Rough figures, taken from calculations and perturbed at random

Within approximate HSE06, a nearest-neighbor pair of a vacancy on the O site and Hf at a Zr site in monoclinic ZrO2 is found to have an energy gain upon Hf_Zr(0) + v_O(0) → Hf_Zr–v_O(0) of 0.17 eV.
Within approximate HSE06, Al in place of one Ge atom paired with substitutional F on the O sublattice in argutite (GeO2) is found to have a neutral binding energy of 4.58 eV.
In on Hf's site in ferroelectric orthorhombic HfO2 was studied in approximate HSE06, where its 0/-1 level relative to the VBM equals 0.23 eV.
Within approximate HSE06, a nearest-neighbor pair of an O_P substitution and Cd in place of one In atom in zinc-blende InP is found to have a binding energy for E_F pinned at the conduction band's bottom of 0.58 eV.
Within approximate HSE06, F on O's site next to Mg on Al's site in alpha-Al2O3 [R-3c] is found to have a binding energy (Fermi level at the valence band's top) of 0.02 eV.
Fe migration by the interstitial mechanism in SiC [F-43m] (3C, charge 0, unpaired electrons: 2) was studied in approximate r2SCAN, where its long-range migration barrier (in all three dimensions) equals 2.81 eV.
Silicon substituting for arsenic next to a Zn_Ga substitution in zinc-blende GaAs was studied in approximate HSE06, where its ε(-1/-2) measured down from the conduction band edge equals 0.79 eV.
A vacancy left by a missing O atom next to N on the O sublattice in zircon, ZrSiO4 was studied in approximate HSE06 (remark: N_O–v_O(+1) has rearranged away from the named sites), where its binding energy of the +1 complex equals 1.39 eV.
A C atom occupying a N site next to the N vacancy in BN [F-43m] was studied in approximate HSE06 (remark: C_N–v_N can rearrange into a lower defect; v_N can rearrange into a lower defect), where its stabilization energy of the pair in C_N(-1) + v_N(0) → C_N–v_N(-1) equals 0.43 eV.
F in place of one O atom paired with substitutional N on the O sublattice in HfSiO4 [I41/amd] was studied in approximate HSE06, where its energy of the +2/+1 transition above the valence band top equals 1.44 eV.
Y on Al's site in wurtzite AlN [P63mc] was studied in approximate HSE06, where its energy of the +1/0 transition above the valence band top equals 0.45 eV.
A nearest-neighbor pair of a Ti_Hf substitution and a La_Zr substitution in Hf0.5Zr0.5O2 in hafnia's polar orthorhombic form, with Hf and Zr in alternate (001) planes was studied in approximate HSE06, where its binding energy associated with La_Zr(-1) + Ti_Hf(0) → La_Zr–Ti_Hf(-1) equals -0.2 eV.
A H interstitial beside Li in place of one Zn atom in wurtzite ZnO was studied in approximate HSE06 (remark: Li_Zn probably holds its hole too weakly here), where its energy gain upon Li_Zn(-1) + H_i(+1) → Li_Zn–H_i(0) equals 1 eV.
Y at a site normally held by Sn directly beside K at a site normally held by Sn in alpha-SnO was studied in approximate HSE06, where its neutral complex dissociation energy equals 0.02 eV.
Within approximate r2SCAN, As_Si with a neighbouring V_Si in the 0 charge state in silicon (unpaired electrons: 1) is found to have a rate-limiting migration barrier (in all three dimensions) of 1.26 eV.
Within approximate HSE06, an extra, interstitial H atom beside a V_Sr vacancy in tetragonal SrTiO3 (remark: sensitive to the host's soft mode; the perfect host can distort, which the reference lacks; the host may rearrange around v_Sr(0)) is found to have a binding energy (positive if they attract) (between neutral defects) of 3.88 eV.
The Cl_S-Nb_W complex in 2H-WS2 was studied in approximate HSE06, where its binding energy (positive if they attract) (between neutral defects) equals 1.69 eV.
The Co interstitial, q = +1 in LaAlO3 [R-3c] (rhombohedral) was studied in approximate HSE06 (remark: At the highest saddle the closed shell isn't the lowest electronic state; If the spin changes on the way, to 2 unpaired electrons, the barrier in r2SCAN could be as low as 1.99 eV; If the spin changes on the way, to 2 unpaired electrons, the barrier in HSE06 could be as low as 1.74 eV), where its hopping barrier for long-range diffusion (along [1 2 -1]) equals 3.1 eV.
Within approximate HSE06, Li on Zn's site next to Li on Zn's site in InGaZnO4 [P2/m] (an ordered alloy) (remark: the host may rearrange around Li_Zn–Li_Zn(+1); a lower state of Li_Zn–Li_Zn(+1) may be missing; the host may rearrange around Li_Zn–Li_Zn(0)) is found to have a E(+1/0) − E_VBM of 0.07 eV.
A single Mg atom replacing C adjacent to a vacancy left by a missing C atom in cubic diamond (C) was studied in approximate HSE06 (remark: Mg_C–v_C(-4) may not be converged), where its pair binding energy (Mg_C(-2) + v_C(-2) → Mg_C–v_C(-4)) equals 6.1 eV.
Within approximate HSE06, the Mo_In-Si_In pair in bixbyite In2O3 is found to have a binding energy for Mo_In(+1) + Si_In(+1) → Mo_In–Si_In(+2) of 0.22 eV.
Within approximate HSE06, a vacancy left by a missing Mg atom in the first coordination shell of F occupying one O site in rock-salt MgO is found to have a ε(+1/0) above the valence band maximum of -0.04 eV.
The Nb_Mo-H_i complex in molybdenite (MoS2) [P63/mmc] was studied in approximate HSE06, where its charge-neutral pair binding energy equals 1.53 eV.
The first-neighbour pair formed by one Al atom in place of a host La atom and Zr at a site normally held by La in hexagonal La2O3 was studied in approximate HSE06, where its position of the +1/-1 level above the VBM equals 4.73 eV.
Cu migration by the vacancy mechanism in Mo [Im-3m] (bcc, on Mo's site, paired with a vacancy of Mo) was studied in approximate r2SCAN, where its long-range migration barrier (in all three dimensions) equals 1.85 eV.
Within approximate r2SCAN, F migration by the interstitial mechanism in Co [P63/mmc] (hcp) is found to have a migration energy (in all three dimensions) of 0.29 eV.
Within approximate HSE06, N at an O site beside N at an O site in anatase TiO2 (remark: N_O–N_O(+6) may not be converged; a level of N_O–N_O may be missing) is found to have a distance of the +6/+4 level below the conduction band of 2.17 eV.
Substitutional Ca on the Y site and Ge occupying one Y site on neighbouring sites in bixbyite Y2O3 was studied in approximate HSE06 (remark: some electrons of Ca_Y–Ge_Y(-3) may be the host's own), where its thermodynamic -2/-3 level above the valence band equals 5.2 eV.
The Ca_Ga-V_Ga complex in wurtzite GaN [P63mc] was studied in approximate HSE06 (remark: Ca_Ga–v_Ga(+1) can rearrange into a lower defect; the host may rearrange around Ca_Ga–v_Ga(+1); Ca_Ga–v_Ga can rearrange into a lower defect), where its fixed-charge binding energy (q = +1) equals 2.65 eV.
Within approximate HSE06, aluminum replacing a silicon atom next to a hydrogen interstitial in β-Si3N4 is found to have a location of ε(0/-2) above the valence band edge of 4.2 eV.
Within approximate HSE06, a complex of Zr on the Ga sublattice and the N_O substitutional defect at nearest-neighbour separation in β-Ga2O3 is found to have a binding energy (positive if they attract) (N_O(0) + Zr_Ga(+1) → N_O–Zr_Ga(+1)) of -0.58 eV.
Within approximate r2SCAN, In on Ru moving with a neighbouring V_Ru in Ru (hcp) is found to have a migration barrier (in all three dimensions) of 2.38 eV.